Approximate values: calculated results with some random noise added.

As for the S impurity occupying Si site 1 in layer 1 of an amorphous Ti0.50(Si,Ge)0.50 contact to Si0.5Ge0.5 (2 Ge and 2 Si neighbors, wide sample 1), the bulk-to-site segregation energy with approximate HSE06+SOC comes out at about -2.25 eV.
For the bulk-to-site segregation energy for the indium impurity occupying silicon site 2 in plane 3, surrounded by 4 Si, at an amorphous Ti0.50Si0.50 contact on silicon (sample 17), the approximate r2SCAN (VASP, relaxed, spin orbit: False) value is about -1.56 eV.
The bulk-to-site segregation energy for As for Ge in plane 1 (site 3, with 2 Ti and 3 Ge as neighbours) at a contact of amorphous Ti0.50Ge0.50 on Ge, sample 1, according to approximate r2SCAN (VASP, unrelaxed), is -0.57 eV.
The approximate r2SCAN (VASP, relaxed, force limit: 0.01) number for the bulk-to-site segregation energy of the antimony impurity occupying silicon site 1 in plane 2, surrounded by 4 Si, at an amorphous Co0.50Si0.50 contact on silicon (sample 4) is -0.8 eV.
In the approximate r2SCAN (VASP, relaxed) description of C substituting for Ge on the film side of the interface between Si0.5Ge0.5 and amorphous Ti0.50(Si,Ge)0.50 (sample 17, site 1, coordinated by 3 Ge and 1 Si), the bulk-to-site segregation energy is about 0.33 eV.
The short answer is that the approximate r2SCAN (VASP, relaxed, cells: 2) bulk-to-site segregation energy for Ga for Si in plane 5 (site 2, with 4 Si as neighbours) at a contact of amorphous Ti0.50Si0.50 on Si, sample 1 is -0.79 eV.
